Machine-learning estimates, not calculations

formula; theory; remark; result
tetragonal PbTiO3(100) on top of Sr2PdO3(101); estimated r2SCAN+rVV10; -; work of interfacial separation 1.61 J/m2
Ti3AlN(110) on top of Sr3BiN(110); estimated r2SCAN+rVV10; this method failed a lab check: work of separation; work of interfacial separation 1.9 J/m2
TiAl(101) on top of HfTe2(0001); estimated r2SCAN+rVV10; -; work of interfacial separation 0.88 J/m2
Zr5Si3(0001) on top of Co2FeGa(111); estimated r2SCAN+rVV10; -; work of interfacial separation 4.16 J/m2
Na(110) on top of YF3(010); estimated r2SCAN+rVV10; this method failed a lab check: work of separation; work of interfacial separation 0.42 J/m2
ZrRu(110) on top of LaScO3(100); estimated r2SCAN+rVV10; this method failed a lab check: work of separation; work of interfacial separation 2.2 J/m2
NiSi(001) on top of LaYO3(001); estimated r2SCAN+rVV10; this method failed a lab check: work of separation; work of interfacial separation 2.06 J/m2
P63/mmc Ru(10-10) on I4/mcm TlInSe2(100); estimated r2SCAN+rVV10; this method failed a lab check: work of separation; work of interfacial separation 1.86 J/m2
Pnma FeB(001) on Fm-3m Cu(110); estimated r2SCAN+rVV10; -; work of interfacial separation 2.91 J/m2
HfGe2(001) on top of monoclinic Al2O3(100); estimated r2SCAN+rVV10; this method failed a lab check: work of separation; work of interfacial separation 0.53 J/m2
TiN(001) deposited on MoSi2(110) (molybdenum disilicide type); estimated r2SCAN+rVV10; this method has passed no lab check, and failed one on pairs that react; work of separation (WoS) 1.95 J/m2
RbCl(100) on top of MgO(100); estimated r2SCAN+rVV10; -; work of interfacial separation 0.3 J/m2
Fm-3m TiC(100) on Fd-3m Lu2Ti2O7(100); estimated r2SCAN+rVV10; this method failed a lab check: work of separation; work of interfacial separation 0.99 J/m2
Cu3Al(001) on top of Pd3Sn(111); estimated r2SCAN+rVV10; -; work of interfacial separation 2.94 J/m2
YScO3(100) on top of CuAlSe2(110); estimated r2SCAN+rVV10; -; work of interfacial separation 1.44 J/m2
Pm-3m TbMg(110) on Fm-3m RbBr(100); estimated r2SCAN+rVV10; this method failed a lab check: work of separation; work of interfacial separation 0.31 J/m2
Pm-3n Nb3Au(100) on Pm-3m TmMg(110); estimated r2SCAN+rVV10; -; work of interfacial separation 3.14 J/m2
VH2(111) on top of Re(0001); estimated r2SCAN+rVV10; -; work of interfacial separation 3.99 J/m2
PdSb2(111) on top of NdPt2(111); estimated r2SCAN+rVV10; -; work of interfacial separation 2.73 J/m2
Pnma Ir2Si(100) on P-6m2 MoC(10-11); estimated r2SCAN+rVV10; -; work of interfacial separation 5.13 J/m2
V2B3(111) on top of LaCu2(10-10); estimated r2SCAN+rVV10; -; work of interfacial separation 3.1 J/m2
Tm(0001) on top of Y4C5(100); estimated r2SCAN+rVV10; -; work of interfacial separation 2.27 J/m2
Cr2AlC(0001) on top of CaAg(001); estimated r2SCAN+rVV10; -; work of interfacial separation 2.37 J/m2